At the ML-r2SCAN level, the crystalline WC–amorphous HfSiO$_4$ interface (remark: a learned potential made the glass) shows an unrelaxed interfacial separation energy per unit area of 0.8 J/m^2.